Calculated results with some random noise added

Crystal  Symmetry  System  Method  Remark  Result
monoclinic ZrO2  P21/c  empty Zr lattice site paired with Nb occupying one Zr site at nearest-neighbour distance  approximate HSE06  v_Zr can rearrange into a lower defect  fixed-charge binding energy (q = -4) 0.33 eV
monoclinic HfO2  P21/c  one F atom in an interstitial position immediately neighbouring one Ti atom in place of a host Hf atom  approximate HSE06  the host may rearrange around Ti_Hf–F_i(0); Ti_Hf–F_i can rearrange into a lower defect; the host may rearrange around F_i(0); F_i can rearrange into a lower defect  charge-conserving binding energy for Ti_Hf(0) + F_i(0) → Ti_Hf–F_i(0) 0.68 eV
4H-SiC  P63mc  aluminum in place of one silicon atom paired with a hydrogen atom at an interstitial site  approximate HSE06  -  binding energy associated with Al_Si(-1) + H_i(+1) → Al_Si–H_i(0) 1.34 eV
β-Ga2O3  C2/m  C_O-Si_Ga pair  approximate HSE06  -  binding energy (Fermi level at the conduction band's bottom) 1.01 eV
α-quartz SiO2  -  Ga_Si substitution paired with interstitial hydrogen  approximate HSE06  -  ε(+1/0) referenced to the valence band edge 0.29 eV
wurtzite AlN  -  Si on Al's site  approximate HSE06  -  transition level above valence band (+1/-1) 5.66 eV
ZB GaAs  -  C_As substitution next to Si in place of one As atom  approximate HSE06  -  charge-neutral pair binding energy -0.41 eV
hexagonal BN  -  C on B's site next to interstitial H  approximate HSE06  -  transition level above valence band (+2/0) 1.29 eV
A-La2O3  -  Al-on-La substitution adjacent to one F atom in place of a host O atom  approximate HSE06  -  binding energy (positive if they attract) (Al_La(-1) + F_O(+1) → Al_La–F_O(0)) 0.56 eV
HfZrO4  Pc  La on Zr's site next to interstitial H, an ordered alloy  approximate HSE06  -  transition level for +1/0 relative to the VBM 0.7 eV
α-Al2O3  -  first-neighbour pair formed by a single N atom replacing O and the Y_Al substitutional defect  approximate HSE06  -  position of the 0/-1 level above the VBM 3.66 eV
cubic In2O3  -  Zr_In-V_O pair  approximate HSE06  -  stabilization energy of the pair in Zr_In(+1) + v_O(+2) → Zr_In–v_O(+3) -1.24 eV